Machine-learning estimates, not calculations

Crystal & Space group & Case & Functional & Binding energy of the complex formed via Fe_Si(-1) + P_Si(+1) → Fe_Si–P_Si(0) [eV] \\
\hline
alpha-quartz SiO2 & P3221 & Fe_Si-P_Si complex & surrogate HSE06 & 1.34 \\